Machine-learning estimates, not calculations

- Ni3Sn4 (100) [C2/m]/Ti6Ge5 (110) [Ibam] stack: ML-estimated r2SCAN+rVV10 work of interfacial separation 2.72 J m⁻²
- yttrium pyrogermanate (001) [P43212]/HgCdO2 (11-1) [C2/m] stack: ML-estimated r2SCAN+rVV10 work of interfacial separation 1.3 J m⁻²
- gallium fluoride (0001) [R-3c]/bismuth niobate (010) [Pnna] stack: ML-estimated r2SCAN+rVV10 work of interfacial separation 0.76 J m⁻²
- P63/mmc PtSn(10-10) on P6/mmm ThNi2(10-10): ML-estimated r2SCAN+rVV10 work of interfacial separation 2.94 J m⁻²
- R-3m Bi2Te3(0001) on P63/mmc Al5C3N(0001): ML-estimated r2SCAN+rVV10 work of interfacial separation 0.37 J m⁻²
- Cu3Al (100) [Pmmn]/hafnium ditelluride (0001) [P-3m1] stack: ML-estimated r2SCAN+rVV10 work of interfacial separation 0.76 J m⁻²
- Ir3Si4 (100) [Pnma]/silicon (100) [Fd-3m] stack: ML-estimated r2SCAN+rVV10 (remark: this method failed a lab check: work of separation) work of interfacial separation 3.48 J m⁻²
- bismuth (0001) [R-3m]/aluminum antimonide (111)A [F-43m] stack: ML-estimated r2SCAN+rVV10 (remark: this method failed a lab check: work of separation) work of interfacial separation 0.54 J m⁻²